Output of a DFT surrogate for materials that may not exist

At the ML-DFT (r2SCAN) level, ZrNi6Al(0 0 1) surface (P4/mmm) shows a r²SCAN adsorption energy of NH3 of -0.97 eV. According to an ML model of the study of adsorption in HSE06 (starting from r2SCAN+rVV10's structures), AuTe2I(0 0 1) surface (P2_1/c) has an E_ads of CO (HSE06) of -0.04 eV. According to ML-RPBE, SbTe6Pb5(1 0 0) surface (C2/c) has an E_ad of H using RPBE of 0.26 eV. According to ML-RPBE, ordered SrIn0.5Al1.5(2 0 -1) surface (Cm) has an E_ad of N using RPBE of -0.70 eV. At the ML model of the study of adsorption in HSE06+D4 (starting from r2SCAN's structures) level, HfGeO4(1 0 1) surface (I-4m2) shows an E_ads of HCOO (HSE06+D4) of -0.07 eV. According to ML-RPBE, LuVO3(1 2 1) surface (Pnma) has an E_ad of H using RPBE of -0.40 eV. At the ML-DFT (r2SCAN) level, AuSnBi2(1 1 1) surface (P4/nmm) shows a r²SCAN adsorption energy of CH3 of 0.89 eV. At the ML model of the study of adsorption in HSE06 (starting from r2SCAN's structures) level, AgCuSb2S4(01-12) surface (P-3m1) shows a S adsorption energy (HSE06) of 0.62 eV. At the ML-DFT (r2SCAN) level, RbSc3O5(1 0 0) surface (Pnma) shows a r²SCAN adsorption energy of H of 0.69 eV. At the ML-DFT (r2SCAN) level, Fe3Ru3Pd2(1 1 0) surface (P2/m) shows a r²SCAN adsorption energy of H2O of -0.51 eV. According to ML-RPBE, Fe5Hg(0 0 1) surface (C2/m) has a *CO adsorption energy ΔE from RPBE of -0.43 eV. According to an ML model of the study of adsorption in HSE06+D4 (starting from r2SCAN's structures), Nb2RhAu(0 0 1) surface (P4/mmm) has an energy of adsorption of nitrogen from D4-corrected HSE06 of -2.14 eV. According to an ML model of the study of adsorption in HSE06+D4 (starting from r2SCAN's structures), CaY2ThC5(0 0 1) surface (P2/m) has an energy of adsorption of nitrogen from D4-corrected HSE06 of -1.37 eV. According to an ML model of the study of adsorption in HSE06 (starting from r2SCAN's structures), NiCu4Sb2(01-15) surface (R-3m) has an O adsorption energy (HSE06) of 1.06 eV. According to ML-DFT (r2SCAN), Ta4W3(0001) surface (R-3m) has a r²SCAN adsorption energy of F of -2.15 eV. According to an ML model of the study of adsorption in HSE06+D4 (starting from r2SCAN's structures), Li2TaIr4Al(1 0 1) surface (P4/nmm) has an energy of adsorption of fluorine from D4-corrected HSE06 of -1.83 eV. At the ML model of the study of adsorption in HSE06+D4 (starting from r2SCAN's structures) level, CsCr3S3(1 1 3) surface (Fmmm) shows an energy of adsorption of chlorine from D4-corrected HSE06 of -1.33 eV. According to an ML model of the study of adsorption in HSE06 (starting from r2SCAN's structures), the (112) surface of Ag4Rh3Ga (I4/mmm) has a H adsorption energy (HSE06) of -0.70 eV. According to ML-DFT (r2SCAN), the (01-15) surface of Pt3Fe2 (R-3m) has a r²SCAN adsorption energy of H of -0.55 eV. At the ML-RPBE level, Cu2Si3O7(1 1 0) surface (P-1) shows a *H2O adsorption energy ΔE from RPBE of -0.70 eV. According to ML-RPBE, ordered Nb0.5Ta0.5(2 1 1) surface (Pm-3m) has an E_ad of H using RPBE of -0.81 eV. At the ML-DFT (r2SCAN) level, Ti3VAl2N2(11-20) surface (P3m1) shows a r²SCAN adsorption energy of O of -2.89 eV. According to ML-DFT (r2SCAN), the (001) surface of Ca6SnTe2 (I4mm) has a r²SCAN adsorption energy of S of -3.16 eV. According to an ML model of the study of adsorption in HSE06+D4 (starting from r2SCAN's structures), NdMgGaSb(1 0 0) surface (F222) has an energy of adsorption of hydrogen from D4-corrected HSE06 of -0.48 eV.